Estimates from a network trained on simulations for possibly hypothetical materials.

With ML-HSE06 hybrid DFT, we obtain for triclinic YVSe4(1 1 0) surface in P-1 (from the bulk band edges) an ionisation energy of 6.52 eV.
Calculations on rhombohedral Hf3N4(11-23) surface in R-3m (from the bulk band edges) with ML-HSE06 hybrid DFT yield an ionisation energy of 5.03 eV.
Calculations on triclinic YScAl2Ge2O2(1 0 2) surface in P-1 (from the bulk band edges) with ML-HSE06 hybrid DFT yield an ionisation energy of 4.06 eV.
With ML-r2SCAN meta-GGA, we obtain for hexagonal CaAl2P2(0001) surface in P6_3/mmc (from the bulk band edges) an ionisation energy of 4.31 eV.
With ML-r2SCAN meta-GGA, we obtain for trigonal Ca2Zn2S3O(01-13) surface in P-3m1 (from the bulk band edges) an ionisation energy of 5.19 eV.
With ML-HSE06 hybrid DFT, we obtain for monoclinic BaSr2WN4(1 1 -1) surface in P2/c (from the bulk band edges) an ionisation energy of 2.88 eV.
With ML-HSE06 hybrid DFT, we obtain for monoclinic RbHgF4·H2O(1 1 -1) surface in C2/c (from the bulk band edges) an ionisation energy of 8.01 eV.
Calculations on monoclinic MgMnO2(0 0 1) surface in P2_1/m (from the bulk band edges) with ML-r2SCAN+U yield an ionisation energy of 4.18 eV.
With ML-r2SCAN+rVV10, we obtain for monoclinic Ag2CdGeS2Se2(1 0 0) surface in C2 (from the bulk band edges) an ionisation energy of 5.24 eV.
Calculations on orthorhombic KY(SO3)2(0 0 1) surface in Pnma (from the bulk band edges) with ML-HSE06 hybrid DFT yield an ionisation energy of 7.18 eV.
Calculations on orthorhombic SrCu2S2(2 1 0) surface in Pnma (from the bulk band edges) with ML-HSE06 hybrid DFT yield an ionisation energy of 4.56 eV.
With ML-HSE06 hybrid DFT, we obtain for rhombohedral Na4AlCr3O8(21-31) surface in R-3m (from the bulk band edges) an ionisation energy of 5.11 eV.
Calculations on the (120) surface of C14H20CaO2 in Fdd2 (from the bulk band edges) with ML-r2SCAN+rVV10 yield an ionisation energy of 5.33 eV.
With ML-HSE06 hybrid DFT, we obtain for the (01-15) surface of Sr3(PO4)2 in R-3m (from the bulk band edges) an ionisation energy of 7.75 eV.
Calculations on the (100) surface of Al4In4SnGeSb4 in Pnma (from the bulk band edges) with ML-r2SCAN+rVV10 yield an ionisation energy of 4.68 eV.
With ML-r2SCAN meta-GGA, we obtain for the (010) surface of Cu2InVS4 in Ama2 (from the bulk band edges) an ionisation energy of 5.31 eV.